Values estimated by a neural network for real and hypothetical materials

Calculations on glassy GaHfLaSiON (25.1 at.% Ga, 11.1 at.% Hf, 2.5 at.% La, 2.5 at.% Si, 39.4 at.% O and 19.4 at.% N) with ML-r2SCAN+rVV10 (remark: a learned potential made the glass) yield a mass per unit volume of 6.58 g/cm3.

Calculations on In2NiY in I4/mmm with ML-DFT-r2SCAN yield a bulk modulus of 81 GPa.

Calculations on non-crystalline 80.2SiO2-10.2K2O-9.6P2O5 (mol%) with ML-r2SCAN with HSE06's shift (remark: a learned potential made the glass; this method failed a lab check) yield an estimated optical gap E_opt from Tauc extrapolation of 7.05 eV.

With ML-DFT-r2SCAN, we obtain for the CSbZr2 (0001) surface in P6_3/mmc a *OH adsorption energy ΔE from r2SCAN of -2.60 eV.

With ML-r2SCAN+rVV10 with HSE06 band edges, we obtain for a film of SrCaSn(100) (Pnma) on SrZnO2(001) (Pnma) an E_v(SrCaSn) - E_v(SrZnO2) of 3.51 eV.

With ML-DFT-HSE06, we obtain for non-crystalline Te8Ge6Se86 (remark: a learned potential made the glass) an estimated bandgap without tail states of 2.07 eV.

With ML-r2SCAN+rVV10 with HSE06 band edges, we obtain for a film of CdTe(110) (F-43m) on Fe2O3(10-11) (R-3c) an E_v(CdTe) - E_v(Fe2O3) of 1.62 eV.

With ML-r2SCAN with HSE06 band edges, we obtain for a Mo3Ga contact on ZnO(0001) (remark: this method failed a lab check) an n-type barrier height of -0.28 eV.

With ML-DFT-r2SCAN, we obtain for Cu2GaSn6 in R-3m an estimated energy band gap of 0.00 eV.

Calculations on amorphous S66Cr17Y17 oxynitride with 29% N with ML-DFT-r2SCAN (remark: a learned potential made the glass) yield a formation energy E_f of -1.97 eV atom⁻¹.

Calculations on Ba21O26Rh4Tl2 in I4/mmm with ML-DFT-r2SCAN yield a G-modulus of 35.9 GPa.

Calculations on Fm-3m PbS(110) on Fm-3m HfO2(110) with ML-r2SCAN+rVV10 with HSE06 band edges yield an E_v(PbS) - E_v(HfO2) of 2.53 eV.

Calculations on a-SiO2/(Li,Bi)O_x/a-HfO2 (Li:Bi = 50:50 in the interlayer) with ML-DFT-r2SCAN (remark: a learned potential made the glass; this method failed a lab check; the HfO2 is largely crystalline) yield a threshold voltage shift ΔV_th of -0.945 V.

Calculations on the C10H13O11Pr (11-1) surface in P-1 (from the bulk band edges) with ML-r2SCAN+rVV10 (remark: 4f levels left out) yield an IP of 6.46 eV.

Calculations on the Al0.5Ga0.5Sb/Al0.6875Ga0.3125As0.4375Sb0.5625 heterojunction grown on InAs(001) with ML-HSE06 + spin-orbit coupling (remark: this method failed a lab check) yield an E_v(Al0.5Ga0.5Sb) - E_v(Al0.6875Ga0.3125As0.4375Sb0.5625) of 0.25 eV.

With an ML model of the study of adsorption in HSE06+D4 (starting from r2SCAN's structures), we obtain for the CMgN2 (10-11) surface in R-3m an energy of adsorption of hydrogen from D4-corrected HSE06 of 1.40 eV.

Calculations on copper incorporated on the arsenic sublattice (CuAs) in AsBaLi in P-6m2 with ML-r2SCAN+rVV10 with HSE06 band edges (remark: further charges may be stable) yield a trap level E_t − E_v (1+/0) of 0.47 eV.

Calculations on Cm B4C(010) on Fm-3m K3Sb(100) with ML-r2SCAN+rVV10 with HSE06 band edges yield an E_v(B4C) - E_v(K3Sb) of -0.77 eV.

With ML-r2SCAN+rVV10, we obtain for NaAgPbBr4 in Imma a CBM effective mass of 0.62 m_0.

With ML-r2SCAN with HSE06 band edges, we obtain for an Y3Ge5 contact on ZnS(110) (remark: this method failed a lab check) an n-type barrier height of 1.18 eV.

Calculations on the Ge2Ir2RuSiTe3 (130) surface in Cm with ML-DFT-r2SCAN yield a surface energy of 1.12 J/m^2.

With an ML model of a learned potential, we obtain for amorphous Si87Y9Al4 oxide a density (d) of 2.42 g/cm3.

Calculations on a Bi2Al4O9(100) (Pbam)/GaAs(110) (F-43m) junction with ML-r2SCAN+rVV10 (remark: this method failed a lab check) yield a W_sep of 0.60 J/m^2.

With ML-DFT-r2SCAN, we obtain for AmCa2N3PdS3 in P2_1/m an estimated energy band gap of 0.00 eV.